Fm-3m LiF(100) on R3c LiTaO3(11-20) by ML-r2SCAN+rVV10 with HSE06 band edges → valence band offset of LiF with respect to LiTaO₃ -2.04 eV
Fd-3m C(111) on Pna21 LiB3O5(100) by ML-r2SCAN+rVV10 with HSE06 band edges → valence band offset of C with respect to LiB₃O₅ 2.68 eV
orthorhombic Sr₂Ta₂O₇(010)/monoclinic Ba₂ZnO₃(001) stack by ML-r2SCAN+rVV10 with HSE06 band edges → valence band offset of Sr₂Ta₂O₇ with respect to Ba₂ZnO₃ -1.66 eV
hexagonal YCuO₂(112̄0)/half-Heusler YPtSb(110) stack by ML-r2SCAN+rVV10 with HSE06 band edges → valence band offset of YCuO₂ with respect to YPtSb -2.44 eV
trirutile Bi₂MgO₆(110)/cubic InP(110) stack, lattice match 2 by ML-r2SCAN+rVV10 with HSE06 band edges → valence band offset of Bi₂MgO₆ with respect to InP -1.35 eV
tetragonal Cu₂ZnSiTe₄(110)/ferroelectric orthorhombic HfO₂(110) stack by ML-r2SCAN+rVV10 with HSE06 band edges → valence band offset of Cu₂ZnSiTe₄ with respect to HfO₂ 3.27 eV
P3121 Te(10-10) on Fd-3m Si(110) by ML-r2SCAN+rVV10 with HSE06 band edges → valence band offset of Te with respect to Si 0.51 eV
cubic CuCl(110)/rhombohedral InBO₃(101̄4) stack by ML-r2SCAN+rVV10 with HSE06 band edges → valence band offset of CuCl with respect to InBO₃ 2.79 eV
Fm-3m LiCl(100) on F-43m TiNiSn(110), fit 2 by ML-r2SCAN+rVV10 with HSE06 band edges → valence band offset of LiCl with respect to TiNiSn -4.48 eV
trigonal MgI₂(0001)/rhombohedral CaGa₂As₂(202̄5) stack by ML-r2SCAN+rVV10 with HSE06 band edges → valence band offset of MgI₂ with respect to CaGa₂As₂ -3.89 eV
TiO₂(110) [P4₂/mnm]/tetragonal Ca₃BN₃(110) stack, lattice match 2 by ML-r2SCAN+rVV10 with HSE06 band edges → valence band offset of TiO₂ with respect to Ca₃BN₃ -2.85 eV
tetragonal Cu₂ZnSnSe₄(100)/hexagonal AlN(101̄0) stack by ML-r2SCAN+rVV10 with HSE06 band edges → valence band offset of Cu₂ZnSnSe₄ with respect to AlN 2.13 eV